These calculated values have been blurred a little, so none is exact

Calculations on Hf on In's site next to a vacancy of Ga in InGaZnO4 [P2/m] (an ordered alloy) with approximate HSE06 (remark: Hf_In–v_Ga(+3) can rearrange into a lower defect; the host may rearrange around Hf_In–v_Ga(+3); Hf_In–v_Ga can rearrange into a lower defect; the host may rearrange around v_Ga(0); v_Ga can rearrange into a lower defect) yield a binding energy (positive if they attract) (Hf_In(+1) + v_Ga(0) + 2 h⁺ → Hf_In–v_Ga(+3)) of 1.32 eV.

Calculations on the (N(Se) + Ta(W)) complex in 2H-tungsten(IV) selenide [P63/mmc] with approximate HSE06 yield a binding energy (positive if they attract) (N_Se(-1) + Ta_W(-1) → N_Se–Ta_W(-2)) of -0.9 eV.

Calculations on the (Mg(Ga) + Sc(Ga)) complex in wurtzite gallium mononitride with approximate HSE06 yield a binding energy (positive if they attract) (between neutral defects) of -0.08 eV.

Calculations on the (v(Sn) + H(i)) complex in rutile tin(IV) oxide with approximate HSE06 (remark: the host may rearrange around v_Sn–H_i(0); v_Sn–H_i can rearrange into a lower defect; v_Sn(0) can rearrange into a lower defect; the host may rearrange around v_Sn(0); v_Sn can rearrange into a lower defect) yield a binding energy (positive if they attract) (between neutral defects) of 3.27 eV.

Calculations on the (Li(Ga) + N(O)) complex in β-gallia [C2/m] with approximate HSE06 (remark: Li_Ga–N_O(+5) has rearranged away from the named sites; the host may rearrange around Li_Ga–N_O(+5); Li_Ga–N_O(+5) may not be converged) yield a binding energy (positive if they attract) (Li_Ga(+1) + N_O(+4) → Li_Ga–N_O(+5)) of 3.75 eV.

Calculations on the (F(O) + P(Ge)) complex in quartz-type germanium oxide with approximate HSE06 (remark: F_O–P_Ge(0) has rearranged away from the named sites) yield a binding energy (positive if they attract) (F_O(-1) + P_Ge(+1) → F_O–P_Ge(0)) of 0.39 eV.

With approximate HSE06, we obtain for the (Bi(Ge) + v(Ge)) complex in diamond-cubic germanium a binding energy (positive if they attract) (between neutral defects) of 2.14 eV.

Calculations on the (S(Si) + Sb(Si)) complex in c-elemental silicon with approximate HSE06 yield a binding energy (positive if they attract) (Fermi level at mid-gap) of 0.79 eV.

Calculations on the (Y(Zr) + v(O)) complex in zircon (ZrSiO4) with approximate HSE06 yield a binding energy (positive if they attract) (Y_Zr(-1) + v_O(0) → Y_Zr–v_O(-1)) of 0.51 eV.

Calculations on interstitial H next to interstitial H in HfSiO4 [I41/amd] with approximate HSE06 yield a binding energy (positive if they attract) (H_i(+1) + H_i(+1) → H_i–H_i(+2)) of -0.92 eV.

With approximate HSE06, we obtain for the (F(O) + O(N)) complex in sinoite (disilicon dinitride oxide) a binding energy (positive if they attract) (F_O(-1) + O_N(+1) → F_O–O_N(0)) of 2.15 eV.

Calculations on the (v(Ti) + H(i)) complex in rutile titanium(IV) oxide with approximate HSE06 (remark: sensitive to the host's soft mode; the host may rearrange around v_Ti–H_i(+1); the host may rearrange around v_Ti(0)) yield a binding energy (positive if they attract) (v_Ti(0) + H_i(+1) → v_Ti–H_i(+1)) of -0.01 eV.

Calculations on the (W(Mo) + v(Mo)) complex in 2H-molybdenum(IV) sulfide [P63/mmc] with approximate HSE06 yield a binding energy (positive if they attract) (Fermi level at the valence band's top) of 0.29 eV.

With approximate HSE06, we obtain for the (Sc(Mg) + Ti(Mg)) complex in B1 magnesium monoxide a binding energy (positive if they attract) (Fermi level at the valence band's top) of -0.97 eV.

With approximate HSE06, we obtain for the (Ga(Zr) + Si(Zr)) complex in baddeleyite (zirconium oxide) a binding energy (positive if they attract) (between neutral defects) of 0.81 eV.

Calculations on the (Si(C) + H(i)) complex in carbon [Fd-3m] with approximate HSE06 (remark: Si_C–H_i(0) is lower with its parts further apart) yield a binding energy (positive if they attract) (Si_C(0) + H_i(0) → Si_C–H_i(0)) of -0.19 eV.

With approximate HSE06, we obtain for C on O's site next to Sc on Hf's site in HfZrO4 [Pc] (an ordered alloy) a binding energy (positive if they attract) (C_O(+3) + Sc_Hf(-1) → C_O–Sc_Hf(+2)) of 0.62 eV.

With approximate HSE06, we obtain for the (N(As) + N(As)) complex in zinc blende gallium monoarsenide a binding energy (positive if they attract) (N_As(0) + N_As(0) → N_As–N_As(0)) of 0 eV.

Calculations on the (C(Si) + v(N)) complex in β-trisilicon tetranitride with approximate HSE06 (remark: C_Si–v_N can rearrange into a lower defect) yield a binding energy (positive if they attract) (C_Si(0) + v_N(+1) → C_Si–v_N(+1)) of 2.55 eV.

Calculations on the (C(P) + Cd(In)) complex in zinc blende indium monophosphide with approximate HSE06 (remark: C_P–Cd_In can rearrange into a lower defect) yield a binding energy (positive if they attract) (C_P(-1) + Cd_In(-1) → C_P–Cd_In(-2)) of -0.64 eV.

Calculations on the (C(O) + Zr(Hf)) complex in baddeleyite-type hafnium dioxide with approximate HSE06 yield a binding energy (positive if they attract) (C_O(-2) + Zr_Hf(0) → C_O–Zr_Hf(-2)) of -0.47 eV.

With approximate HSE06, we obtain for the (F(O) + Mg(Si)) complex in quartz (silicon(IV) oxide) [P3221] (remark: the host may rearrange around F_O(0); the host may rearrange around Mg_Si(0)) a binding energy (positive if they attract) (between neutral defects) of 7.13 eV.

With approximate HSE06, we obtain for the (Ca(Al) + Ge(Al)) complex in 2H-aluminium nitride a binding energy (positive if they attract) (Ca_Al(-1) + Ge_Al(-1) → Ca_Al–Ge_Al(-2)) of -0.11 eV.

Calculations on the (Ga(In) + v(In)) complex in bixbyite indium sesquioxide with approximate HSE06 yield a binding energy (positive if they attract) (Ga_In(0) + v_In(-3) → Ga_In–v_In(-3)) of -0.33 eV.

With approximate HSE06, we obtain for the (B(Si) + P(Si)) complex in 4H-carborundum [P63mc] a binding energy (positive if they attract) (Fermi level at the conduction band's bottom) of 0.66 eV.

With approximate HSE06, we obtain for the (In(Cd) + v(Te)) complex in zinc blende cadmium(II) telluride [F-43m] a binding energy (positive if they attract) (In_Cd(+1) + v_Te(0) → In_Cd–v_Te(+1)) of 0.41 eV.

Calculations on the (v(Ge) + H(i)) complex in zinc blende Si0.5Ge0.5 [F-43m] (alloy with ordered site occupancy) with approximate HSE06 (remark: v_Ge–H_i(-2) can rearrange into a lower defect; v_Ge(-3) can rearrange into a lower defect) yield a binding energy (positive if they attract) (Fermi level at the conduction band's bottom) of 1.32 eV.

With approximate HSE06, we obtain for a vacancy of Se next to interstitial H in zinc-blende ZnSe [F-43m] a binding energy (positive if they attract) (Fermi level at the valence band's top) of -0.73 eV.

Calculations on F on O's site next to a vacancy of O in θ-Al2O3 [C2/m] with approximate HSE06 yield a binding energy (positive if they attract) (F_O(+1) + v_O(0) → F_O–v_O(+1)) of 0.02 eV.